Na4W2O6S2·3H2O (C2/c) | ML-r2SCAN | hole eff. mass 19 m_0
SmScRu2Si2 (Pmn2_1) | ML-r2SCAN | ρ(300 K) 91 uOhm cm
CaMg2Br6 (C2/m) | ML-r²SCAN+rVV10 | electron effective mass m* 0.4 m_0
non-crystalline Te0.34Bi0.32S0.21Se0.13 | ML-r²SCAN+D3 (remark: a learned potential made the glass) | estimated band gap (tail states excluded) 1.3 eV